Estimates, from a fitted model

compound | ML-estimated bulk modulus K [GPa]
C8O: 72
Tl0.7K0.3VO2.058 [P63/mmc]: 90
Tl2Ca2W3O12: 63
CuNi2S3: 99
BrRuIGa: 23.3
Gd2V2H2S4O17 [C2/c, #15]: 66
Zr2Mo: 123
MgBPt3: 198
Sn(MoO4)2: 44.0
Cs2CoHgSe3: 18.8
B12SbRu4: 238